Estimates, from a fitted model

compound | ML-estimated band gap [eV]
LiErMo2O8 3.78
Pr4ClI3O4 4.53
Zn0.1Cd0.9Cu2SnS4 1.39
Cu1.222Ga2.5935Al2.5935Se7.591 2.39
Nb0.03Hf0.97SnTe4 0.41
Sm2Co(MoO4)2(TeO3)2 2.49
Rb2ZnS2 3.96
CeSe2AsO 0.83
Y0.92Nd0.08O1.4H0.2 5.01
HoFeTeO6 2.21
Pb0.5Mn0.5Se 0.94
Nb0.02Mo0.98S2 1.84
Na2Cu6Si2SbS11 2.18
Cd0.92Ga1.25B0.75O4 3.84
TaSe4O3 1.79
Li4N0.8O0.2Cl 3.27
B0.96Al0.04Sb 1.42
AgLaGeSe4 1.93
BiHgSiSe4 1.36
Sr2NiO3 2.01
Rb2NiC2 2.10
Cs2Ge3AgSb3S12 2.20
Sr5Hg(Ga2Se5)3 2.43
La3CuGeO7 (P63) 2.98